CaTeCu [I4mm, #107] by ML-r2SCAN meta-GGA → optical dielectric constant (real part, 633 nm) 9.7
Sr3Ca2Al3In6Ni13 [P3m1] by ML-r2SCAN meta-GGA → optical dielectric constant (real part, 633 nm) -4.6
Nb5C2P [I4/mcm] by ML-r2SCAN meta-GGA → optical dielectric constant (real part, 633 nm) -0.9
C15b ZrCu5 by ML-r2SCAN meta-GGA → optical dielectric constant (real part, 633 nm) -4.8
Sr2MgAg3Si4 [P-4m2] by ML-r2SCAN meta-GGA → optical dielectric constant (real part, 633 nm) -2.4
NiPb3 [Cm, #8] by ML-r2SCAN meta-GGA → optical dielectric constant (real part, 633 nm) -7.0
HfGa5 [P-62m, #189] by ML-r2SCAN meta-GGA → optical dielectric constant (real part, 633 nm) -15.6
Ca3Ni2As3 [Cmcm, #63] by ML-r2SCAN meta-GGA → optical dielectric constant (real part, 633 nm) 4.8
Pd6RhF8 [R-3m, #166] by ML-r2SCAN meta-GGA → optical dielectric constant (real part, 633 nm) 3.7
Ba2Ag2Sn [R3m] by ML-r2SCAN meta-GGA → optical dielectric constant (real part, 633 nm) -2.4
CaSc2 [Fd-3m] by ML-r2SCAN meta-GGA → optical dielectric constant (real part, 633 nm) -7.4
Hf7Ta10Si3Pt6 [P2/m, #10] by ML-r2SCAN meta-GGA → optical dielectric constant (real part, 633 nm) 1.8
ScSIrPd [P4mm, #99] by ML-r2SCAN meta-GGA → optical dielectric constant (real part, 633 nm) 3.8
Mn2Zn2In [P1, #1] by ML-r2SCAN meta-GGA → optical dielectric constant (real part, 633 nm) -4.9
TiIrW4 [C2/m, #12] by ML-r2SCAN meta-GGA → optical dielectric constant (real part, 633 nm) 1.6
ZrAu5Zn4 [P4/mmm, #123] by ML-r2SCAN meta-GGA → optical dielectric constant (real part, 633 nm) -11.5
Sn3Sb [Pmmn, #59] by ML-r2SCAN meta-GGA → optical dielectric constant (real part, 633 nm) -36.4
Lu3Mg3CuGa2 [Cmm2] by ML-r2SCAN meta-GGA → optical dielectric constant (real part, 633 nm) -7.7
Mg5CuNiPd2Pt4 [P3m1, #156] by ML-r2SCAN meta-GGA → optical dielectric constant (real part, 633 nm) -8.5
ZrNb3V8 [P3m1, #156] by ML-r2SCAN meta-GGA → optical dielectric constant (real part, 633 nm) 0.9
La2Pd4Al3Si [P-4m2, #115] by ML-r2SCAN meta-GGA → optical dielectric constant (real part, 633 nm) -7.5
Zr6Ge12Te [R-3m, #166] by ML-r2SCAN meta-GGA → optical dielectric constant (real part, 633 nm) 8.1
NaMgScAl2 [R-3m] by ML-r2SCAN meta-GGA → optical dielectric constant (real part, 633 nm) -1.7
ZrSc2Al3Zn2Rh8 [Pm, #6] by ML-r2SCAN meta-GGA → optical dielectric constant (real part, 633 nm) 0.8
Ba4YTe5 [I4/m, #87] by ML-r2SCAN+rVV10 → optical dielectric constant (real part, 633 nm) 5.8
Hf12Zr8Al5Pt5 [R3, #146] by ML-r2SCAN meta-GGA → optical dielectric constant (real part, 633 nm) -0.5
SrSnBi [Cm] by ML-r2SCAN+rVV10 → optical dielectric constant (real part, 633 nm) 2.7
YCoGe2 [Cmcm, #63] by ML-r2SCAN meta-GGA → optical dielectric constant (real part, 633 nm) 2.3
PdAu2Zn4 [Cmmm, #65] by ML-r2SCAN meta-GGA → optical dielectric constant (real part, 633 nm) -16.8
Sc2Rh6Zr [C2/m] by ML-r2SCAN meta-GGA → optical dielectric constant (real part, 633 nm) -4.8
Ca5Y4Ag4 [I4/m, #87] by ML-r2SCAN meta-GGA → optical dielectric constant (real part, 633 nm) -8.1
NaScZr2B5 [P-3m1, #164] by ML-r2SCAN meta-GGA → optical dielectric constant (real part, 633 nm) 3.1